Estimates for ideal, clean interfaces

When Pnma PtSi(101) on R-3m RbTbSe2(0001) is calculated with surrogate r2SCAN+rVV10 (remark: this method failed a lab check: work of separation), the work of separation (WoS) is 0.49 J/m².
We ran surrogate r2SCAN+rVV10 on a film of hexagonal Hf2S(10-10) on tetragonal NbAs(101) and found that its work of separation (WoS) is 3.21 J/m².
When a film of orthorhombic ZnCl2(100) on cubic ZrO2(111) is calculated with surrogate r2SCAN+rVV10, the work of separation (WoS) is 0.93 J/m².
We ran surrogate r2SCAN+rVV10 on P4/mmm CoPt(101) on I-42d CdGeAs2(110) (remark: this method failed a lab check: work of separation) and found that its work of separation (WoS) is 2.11 J/m².
We ran surrogate r2SCAN+rVV10 on P4/nmm CuMnAs(001) on R-3m Sr3V2O8(01-12) (remark: this method failed a lab check: work of separation) and found that its work of separation (WoS) is 0.89 J/m².
We ran surrogate r2SCAN+rVV10 on a film of cubic ScB12(110) on rhombohedral Fe2O3(01-12) (remark: this method failed a lab check: work of separation) and found that its work of separation (WoS) is 2.59 J/m².
We ran surrogate r2SCAN+rVV10 on a film of tetragonal TaO2(101) on orthorhombic Co2Si(001) and found that its work of separation (WoS) is 2.88 J/m².
When P-3m1 Sb2Te(0001) on I4/mmm RbAgO(110) is calculated with surrogate r2SCAN+rVV10 (remark: this method failed a lab check: work of separation), the work of separation (WoS) is 0.31 J/m².
We ran surrogate r2SCAN+rVV10 on a film of cubic VH2(111) on trigonal PtS2(0001) (remark: this method failed a lab check: work of separation) and found that its work of separation (WoS) is 1.04 J/m².
We ran surrogate r2SCAN+rVV10 on Rh(111) on BaWO4(101) (scheelite structure) (remark: this method failed a lab check: a work of adhesion's change between two substrates) and found that its interfacial cleavage energy is 0.74 J/m².
We ran surrogate r2SCAN+rVV10 on a film of cubic Cu(100) on tetragonal BaMoO4(001) (remark: this method failed a lab check: work of separation) and found that its work of separation (WoS) is 0.74 J/m².
When a film of cubic PrB6(111) on orthorhombic NiB(010) is calculated with surrogate r2SCAN+rVV10, the work of separation (WoS) is 2.04 J/m².